I4$_1$/amd yttrium disilicide (001) on top of R$\bar{3}$m NaTmS$_2$ (10$\bar{1}$4)
functional: ML-r2SCAN+rVV10
minimum distance across the interface d$_{min}$: 2.5 angstrom

Pnma lanthanum ferrite (110) on top of P4$_2$/mnm titanium dioxide (101)
functional: ML-r2SCAN+rVV10
minimum distance across the interface d$_{min}$: 1.8 angstrom

R$\bar{3}$m strontium nitride iodide (10$\bar{1}$4) on top of Ia$\bar{3}$ holmium oxide (100)
functional: ML-r2SCAN+rVV10
minimum distance across the interface d$_{min}$: 2.2 angstrom

P4$_2$/mnm ruthenium dioxide (110) on top of Imma silicon triboride (110)
functional: ML-r2SCAN+rVV10
minimum distance across the interface d$_{min}$: 1.4 angstrom

Im$\bar{3}$m niobium (110) on top of F$\bar{4}$3m aluminum antimonide (111)B, lattice match 2
functional: ML-r2SCAN+rVV10
minimum distance across the interface d$_{min}$: 2.7 angstrom

P2$_1$/m hafnium triselenide (001) on top of F$\bar{4}$3m gallium arsenide (100)
functional: ML-r2SCAN+rVV10
minimum distance across the interface d$_{min}$: 2.7 angstrom

Pca2$_1$ zirconia (210) on top of I$\bar{4}$2d silver gallium sulfide (101)
functional: ML-r2SCAN+rVV10
minimum distance across the interface d$_{min}$: 1.9 angstrom

Aem2 Bi$_2$TeO$_5$ (100) on top of I4$_1$/a barium molybdate (001)
functional: ML-r2SCAN+rVV10
minimum distance across the interface d$_{min}$: 2.7 angstrom

Im$\bar{3}$m vanadium (110) on top of Fm$\bar{3}$m barium selenide (100)
functional: ML-r2SCAN+rVV10
minimum distance across the interface d$_{min}$: 2.6 angstrom

I4/mmm TiGa$_3$ (001) on top of Im$\bar{3}$m iron (110)
functional: ML-r2SCAN+rVV10
minimum distance across the interface d$_{min}$: 2.4 angstrom

Fm-3m HgF2(111) on Pnnm CuSe2(010)
functional: ML-r2SCAN+rVV10
minimum distance across the interface d$_{min}$: 2.0 angstrom

Fm-3m Pt(111) on P21/c BaO2H2(10-1)
functional: ML-r2SCAN+rVV10
minimum distance across the interface d$_{min}$: 2.0 angstrom

F$\bar{4}$3m indium arsenide (110) on top of P6$_3$/mmc holmium (10$\bar{1}$1)
functional: ML-r2SCAN+rVV10
minimum distance across the interface d$_{min}$: 2.7 angstrom

P2$_1$/m Pt$_6$Si$_5$ (001) on top of F$\bar{4}$3m boron nitride (110)
functional: ML-r2SCAN+rVV10
minimum distance across the interface d$_{min}$: 1.8 angstrom

Pbcn ditungsten carbide (010) on top of Pbcn magnesium niobate (100)
functional: ML-r2SCAN+rVV10
minimum distance across the interface d$_{min}$: 2.0 angstrom

Pm$\bar{3}$m TaIr$_3$ (110) on top of P6$_3$cm yttrium indium oxide (11$\bar{2}$0)
functional: ML-r2SCAN+rVV10
minimum distance across the interface d$_{min}$: 1.9 angstrom

Ia-3 Lu2O3(100) on P212121 BaGeO3(001)
functional: ML-r2SCAN+rVV10
minimum distance across the interface d$_{min}$: 2.2 angstrom

I4/mmm Ba$_2$HfS$_4$ (001) on top of Fm$\bar{3}$m barium sulfide (100)
functional: ML-r2SCAN+rVV10
minimum distance across the interface d$_{min}$: 3.1 angstrom

P$\bar{3}$m1 lanthanum oxysulfide (0001) on top of P4$_2$/mnm titanium dioxide (110)
functional: ML-r2SCAN+rVV10
minimum distance across the interface d$_{min}$: 1.8 angstrom

Fm-3m DyH2(111) on C2/m Ni3Sn4(20-1), fit 2
functional: ML-r2SCAN+rVV10
minimum distance across the interface d$_{min}$: 1.8 angstrom

Pm$\bar{3}$m HoMg (110) on top of P$\bar{6}$m2 tungsten carbide (11$\bar{2}$0), lattice match 4
functional: ML-r2SCAN+rVV10
minimum distance across the interface d$_{min}$: 2.3 angstrom

Fm$\bar{3}$m argon (111) on top of Pm$\bar{3}$m FeCo (110)
functional: ML-r2SCAN+rVV10
minimum distance across the interface d$_{min}$: 3.5 angstrom

Pm-3m Ti3AlC(100) on P63mc AlN(10-10)
functional: ML-r2SCAN+rVV10
minimum distance across the interface d$_{min}$: 2.0 angstrom

P$\bar{6}$2m tantalum nitride (10$\bar{1}$0) on top of P$\bar{4}$3n silver phosphate (100)
functional: ML-r2SCAN+rVV10
minimum distance across the interface d$_{min}$: 2.0 angstrom